Estimates for ideal, clean interfaces

ML-r2SCAN+rVV10 predicts that cubic LaS (100) covered by hexagonal AuSn (10-11) has a work of separation of 1.47 J/m².
ML-r2SCAN+rVV10 gives a Li (110) coating on Mo-terminated CuAl2-structured Mo2B (001) (remark: this method has passed no lab check, and failed one on pairs that react) a work of separation of 2.17 J/m².
ML-r2SCAN+rVV10 predicts that cubic ScPt (110) covered by cubic YZn (100) has a work of separation of 2.45 J/m².
ML-r2SCAN+rVV10 gives tetragonal SrGa4 (103) covered by cubic TmAu (100) a work of separation of 2.19 J/m².
ML-r2SCAN+rVV10 gives hexagonal YGa2 (0001) covered by cubic VTc (110) a work of separation of 3.44 J/m².
ML-r2SCAN+rVV10 predicts that cubic ScNiBi (110) covered by cubic YPt2 (110) (remark: this method failed a lab check: work of separation) has a work of separation of 2.61 J/m².
ML-r2SCAN+rVV10 gives hexagonal AlN (0001)A covered by cubic Cr3Si (111) (remark: this method failed a lab check: work of separation) a work of separation of 4.33 J/m².
ML-r2SCAN+rVV10 gives Fm-3m Rh(100) on Pm-3m ZrRu(100) a work of separation of 5.53 J/m².
ML-r2SCAN+rVV10 predicts that hexagonal LaSeF (10-10) covered by cubic Ta (100) (remark: this method failed a lab check: work of separation) has a work of separation of 0.87 J/m².
ML-r2SCAN+rVV10 predicts that orthorhombic NiSi (001) covered by tetragonal Gd2BiO2 (001) has a work of separation of 2.52 J/m².
ML-r2SCAN+rVV10 gives a Ni (111) coating on Ta-terminated TaN (10−11) (tungsten carbide type) (remark: this method has passed no lab check, and failed one on pairs that react) a work of separation of 4.58 J/m².
ML-r2SCAN+rVV10 gives orthorhombic CaSO4 (001) covered by cubic BeS (110) a work of separation of 0.29 J/m².
ML-r2SCAN+rVV10 predicts that P42/mnm ZnF2(100) on P-4m2 InGaSb2(100) [zincblende (110)] has a work of separation of 0.37 J/m².
ML-r2SCAN+rVV10 predicts that hexagonal Dy (10-10) covered by cubic Fe4N (111) has a work of separation of 3.46 J/m².
ML-r2SCAN+rVV10 predicts that orthorhombic Ag3Sn (001) covered by hexagonal NbSe2 (0001) has a work of separation of 0.86 J/m².
ML-r2SCAN+rVV10 gives Pmmn TaNi3(010) on Cmcm NiB(010) a work of separation of 3.99 J/m².
ML-r2SCAN+rVV10 predicts that tetragonal NbRu (110) covered by cubic YAg (110) has a work of separation of 3.2 J/m².
ML-r2SCAN+rVV10 predicts that orthorhombic Nb5B6 (010) covered by tetragonal Ni3P (110) has a work of separation of 4.11 J/m².
ML-r2SCAN+rVV10 gives cubic LaNi2 (100) covered by cubic La (100) a work of separation of 2.56 J/m².
ML-r2SCAN+rVV10 predicts that triclinic HfZrO4 (101) [baddeleyite (-101)] covered by tetragonal TiAl3 (112) (remark: this method failed a lab check: work of separation) has a work of separation of 1.47 J/m².
ML-r2SCAN+rVV10 predicts that P-3m1 Ta2C(10-10) on P212121 BaGeO3(001) (remark: this method failed a lab check: work of separation) has a work of separation of 1.46 J/m².
ML-r2SCAN+rVV10 predicts that orthorhombic Cs2P3 (001) covered by tetragonal Ti5Si4 (101) (remark: this method failed a lab check: work of separation) has a work of separation of 0.45 J/m².
ML-r2SCAN+rVV10 gives Fe(110) on HfSi(111) (FeB structure) (remark: this method has passed no lab check, and failed one on pairs that react) a work of separation of 3.8 J/m².
ML-r2SCAN+rVV10 predicts that cubic CoAl (100) covered by cubic Ni3Si (100) has a work of separation of 5.06 J/m².